Estimated by a model fitted to DFT

1. monoclinic HfO2 (P2_1/c), B-Ti pair (B_Hf–Ti_Hf): ML-estimated HSE06 binding energy (positive if they attract) (B_Hf(+1) + Ti_Hf(0) → B_Hf–Ti_Hf(+1)) 0.45 eV
2. GaN, Li-Ga pair (Li_Ga–Ga_i): ML-HSE06 binding energy (positive if they attract) (between neutral defects) 7.82 eV
3. BAs (F-43m), H migration by the interstitial mechanism, zinc-blende, charge +1: surrogate r2SCAN migration barrier 0.59 eV
4. bixbyite In2O3 (Ia-3), Ba on In's site next to interstitial F: ML-estimated HSE06 (remark: shallow levels aren't counted) transition level above valence band (-1/-2) 1.42 eV